ML estimates for known or invented materials (not simulated directly)

Crystal  Theory  Remark  Estimated band gap energy by the Tauc method [eV]
a-Sb$_{68}$Te$_{19}$S$_{13}$  ML-r2SCAN with HSE06's shift  a learned potential made the glass; this method failed a lab check  0.3
a-Hf$_{0.41}$Si$_{0.33}$Sr$_{0.26}$O$_{1.287}$N$_{0.302}$  ML-r2SCAN with HSE06's shift  a learned potential made the glass; this method failed a lab check  4.4
Ti$_{57}$In$_{7}$Si$_{36}$ metallic glass  ML-r2SCAN with HSE06's shift  a learned potential made the glass; this method failed a lab check  2.9
amorphous Si62Zr26Zn7P5 oxide  ML-r2SCAN with HSE06's shift  a learned potential made the glass; this method failed a lab check  5.9